Properties predicted by machine learning for possibly hypothetical materials.

Calculations on a F dopant on a Te site in Cd3BeTe4 in I-42m (in the growth regime where the defect forms most readily) with ML-r2SCAN+rVV10 with HSE06 band edges (remark: further charges may be stable) yield a formation energy in the -1 charge state with the Fermi level at the valence band maximum of 3.39 eV. With ML-r2SCAN with HSE06 band edges, we obtain for interstitial H in Mg2Si2As3P in C2 (in the growth that favours it most) (remark: further charges may be stable) a formation energy in the -1 charge state with the Fermi level at the valence band maximum of 2.96 eV. With ML-r2SCAN+rVV10 with HSE06 band edges, we obtain for a N dopant on a Te site in ordered Ga2SnTe0.5S0.5 in P-1 (in the growth regime where the defect forms most readily) (remark: further charges may be stable) a formation energy in the -1 charge state with the Fermi level at the valence band maximum of 2.30 eV. Calculations on an O dopant on an As site in Ba2Sr3As4 in P21/c (in the growth regime where the defect forms most readily) with ML-r2SCAN+rVV10 with HSE06 band edges (remark: further charges may be stable) yield a formation energy in the -1 charge state with the Fermi level at the valence band maximum of 2.61 eV. Calculations on a Zr dopant on a La site in SrLaGa3O7 in Cmm2 (in the growth regime where the defect forms most readily) with ML-r2SCAN with HSE06 band edges (remark: further charges may be stable) yield a formation energy in the -1 charge state with the Fermi level at the valence band maximum of 6.79 eV. Calculations on Li on Mn's site in Li3Mn2USe6 in C2/m (in the growth that favours it most) with ML-r2SCAN with HSE06 band edges (remark: further charges may be stable) yield a formation energy in the -1 charge state with the Fermi level at the valence band maximum of 0.90 eV. With ML-r2SCAN with HSE06 band edges, we obtain for Y on Ca's site in Ca2MgWO6 in I4/m (in the growth that favours it most) (remark: further charges may be stable) a formation energy in the -1 charge state with the Fermi level at the valence band maximum of 5.81 eV. With ML-r2SCAN with HSE06 band edges, we obtain for a vacant Zr site in Zr3WN6 in Iba2 (in the growth regime where the defect forms most readily) (remark: further charges may be stable) a formation energy in the -1 charge state with the Fermi level at the valence band maximum of 8.06 eV. Calculations on a vanadium dopant on a Hf site in Hf3GeO8 in I-42m (in the growth regime where the defect forms most readily) with ML-r2SCAN with HSE06 band edges (remark: further charges may be stable) yield a formation energy in the -1 charge state with the Fermi level at the valence band maximum of 4.07 eV. With ML-r2SCAN with HSE06 band edges, we obtain for a Cr dopant on a Si site in ordered BeGe0.5Si0.5P2 in I-4 (in the growth regime where the defect forms most readily) (remark: further charges may be stable) a formation energy in the -1 charge state with the Fermi level at the valence band maximum of 2.63 eV. With ML-r2SCAN with HSE06 band edges, we obtain for a Ga dopant on a Si site in C2S in P21/c (in the growth regime where the defect forms most readily) (remark: further charges may be stable) a formation energy in the -1 charge state with the Fermi level at the valence band maximum of 2.87 eV. With ML-r2SCAN with HSE06 band edges, we obtain for a N dopant on an O site in zirconium dioxide in P42/nmc (in the growth regime where the defect forms most readily) (remark: further charges may be stable) a formation energy in the -1 charge state with the Fermi level at the valence band maximum of 4.36 eV.